Estimated by a model fitted to DFT

{"compound": "film of Fm-3m Ni(110) on Pmn2_1 Cu2MgSiS4(010)", "method": "estimated r²SCAN+rVV10", "remark": "this method failed a lab check: work of separation", "ideal work of separation [J m⁻²]": 1.72}
{"compound": "film of Pm-3m AuZn(110) on Fd-3m NdMg2(110)", "method": "estimated r²SCAN+rVV10", "ideal work of separation [J m⁻²]": 2.39}
{"compound": "I-43m Li3NbO4(100) on P4/nmm LaOCl(001)", "method": "estimated r²SCAN+rVV10", "ideal work of separation [J m⁻²]": 0.31}
{"compound": "Fm-3m ErSb(100) on Fm-3m HfO2(111)", "method": "estimated r²SCAN+rVV10", "remark": "this method failed a lab check: work of separation", "ideal work of separation [J m⁻²]": 0.69}
{"compound": "Ag(001)/ZrC(110) stack", "method": "estimated r²SCAN+rVV10", "remark": "this method has passed no lab check, and failed one on pairs that react", "ideal work of separation [J m⁻²]": 2.26}
{"compound": "V(110)/WSi2(110) stack", "method": "estimated r²SCAN+rVV10", "remark": "this method has passed no lab check, and failed one on pairs that react", "ideal work of separation [J m⁻²]": 5.04}
{"compound": "Pm-3m TiRu(110) on R-3m Bi2Te2Se(0001)", "method": "estimated r²SCAN+rVV10", "remark": "this method failed a lab check: work of separation", "ideal work of separation [J m⁻²]": 1.7}
{"compound": "film of Cmcm YSi(001) on P4/mmm TaRu(101)", "method": "estimated r²SCAN+rVV10", "ideal work of separation [J m⁻²]": 2.88}
{"compound": "film of Pnma Ca2Si(001) on I4_1/a ZrGeO4(001)", "method": "estimated r²SCAN+rVV10", "ideal work of separation [J m⁻²]": 1.35}
{"compound": "film of Fm-3m Co2MnGe(110) on I4/mmm Ba2SnO4(001)", "method": "estimated r²SCAN+rVV10", "remark": "this method failed a lab check: work of separation", "ideal work of separation [J m⁻²]": 1.09}
{"compound": "P63/mmc Tc(0001) on P42/mnm MgF2(101)", "method": "estimated r²SCAN+rVV10", "remark": "this method failed a lab check: work of separation", "ideal work of separation [J m⁻²]": 0.93}
{"compound": "R-3m Sb(0001) on R-3m Bi2Se3(0001)", "method": "estimated r²SCAN+rVV10", "remark": "this method failed a lab check: work of separation", "ideal work of separation [J m⁻²]": 0.4}
{"compound": "film of Pm-3m TiRu(111) on F-43m AlP(111)A", "method": "estimated r²SCAN+rVV10", "remark": "this method failed a lab check: work of separation", "ideal work of separation [J m⁻²]": 3.71}
{"compound": "film of Imm2 SrSi6N8(100) on Fm-3m RbCl(100)", "method": "estimated r²SCAN+rVV10", "ideal work of separation [J m⁻²]": 0.85}
{"compound": "P6/mmm YSi2(10-10) on P63mc CdBr2(0001) [4H polytype]", "method": "estimated r²SCAN+rVV10", "remark": "this method failed a lab check: work of separation", "ideal work of separation [J m⁻²]": 0.25}
{"compound": "film of P-3m1 NiTe2(0001) on P-3m1 La2O3(01-11)", "method": "estimated r²SCAN+rVV10", "remark": "this method failed a lab check: work of separation", "ideal work of separation [J m⁻²]": 0.52}